Estimated by a model fitted to DFT

crystal, theory, remark, work of separation [J/m^2]
La2GeI2 (0001) (R-3m) grown on barium oxide (100) (Fm-3m), estimated r2SCAN+rVV10, -, 0.31
Cmc21 WP2(010) on Pnma TiSi(210), estimated r2SCAN+rVV10, -, 2.45
ditantalum nitride (10-10) (P-31m) grown on Pm (0001) (P63/mmc), estimated r2SCAN+rVV10, -, 2.97
palladium monosilicide (011) (Pnma) grown on aluminum phosphide (100) (F-43m), estimated r2SCAN+rVV10, this method failed a lab check: work of separation, 1.87
film of ruthenium aluminide (110) on silica (100) (rutile type), estimated r2SCAN+rVV10, this method failed a lab check: a work of adhesion's change between two substrates, 0.5
Cmcm Zr3AlN(021) on P-6m2 NbN(10-10), estimated r2SCAN+rVV10, -, 3.83
potassium cuprate(III) (010) (Cmcm) grown on NdSF (001) (P4/nmm), estimated r2SCAN+rVV10, -, 0.24
yttrium antimonide (100) (Fm-3m) grown on sodium (100) (Im-3m), estimated r2SCAN+rVV10, -, 0.65
Zr5Te6 (11-20) (P-3m1) grown on copper aluminum ditelluride (110) (I-42d), estimated r2SCAN+rVV10, this method failed a lab check: work of separation, 0.83
titanium trialuminide (001) (I4/mmm) grown on AgScO2 (0001) (R-3m), estimated r2SCAN+rVV10, this method failed a lab check: work of separation, 2.41
Fm-3m ZrN(100) on R-3m RbLuO2(10-14), estimated r2SCAN+rVV10, this method failed a lab check: work of separation, 1.45
film of lanthanum (111) on MnP-type nickel monosilicide (111), estimated r2SCAN+rVV10, "this method has passed no lab check, and failed one on pairs that react", 3.02
thulium oxysulfide (0001) (P-3m1) grown on bismuth oxyselenide (101) (I4/mmm), estimated r2SCAN+rVV10, -, 0.63
MgPd (110) (Pm-3m) grown on strontium pyrotantalate (010) (Cmcm), estimated r2SCAN+rVV10, this method failed a lab check: work of separation, 0.88
I4/mcm Pt3Ge(101) on Pm-3m NdHg(111), estimated r2SCAN+rVV10, -, 3.21
Nb5N6 (10-12) (P63/mcm) grown on strontium hafnate (001) (Pnma), estimated r2SCAN+rVV10, this method failed a lab check: work of separation, 1.8